Formula	Space group	Theory	Effective mass of electrons [mₑ]
Y4MnOS6	No. 186	ML-r2SCAN	2.69
K4Tb7GdCo4Se16	No. 11	ML-r2SCAN	2.8
Fe2Nb2VO8	C2/c	ML-r²SCAN+U	5.7
C12H12N2O2Y2	No. 2	ML-r²SCAN+rVV10	4.2